Values estimated by a neural network for known or invented materials (not calculations).

| compound | space group | case | method | remark | result |
|---|---|---|---|---|---|
| B6O3N4 | R-3m | (11-23) slab | ML-r²SCAN | - | surface energy per unit area 1.64 J/m2 |
| BaF2(111) with a cubic TaN(100) overlayer, lattice match 2 | - | - | ML-r²SCAN+rVV10 | this method failed a lab check | work of separation 0.84 J/m2 |
| AgCuS(010) contacted by TiSb2(110) | - | - | ML-r²SCAN+rVV10 with HSE06 band edges | this method failed a lab check | Ec − EF at the interface 0.54 eV |
| LaCuSc3 | I4mm | - | ML-r²SCAN+rVV10, quasi-harmonic to first order | - | r²SCAN orientation-averaged coefficient of linear thermal expansion at room temperature 10.4 ×10⁻⁶ K⁻¹ |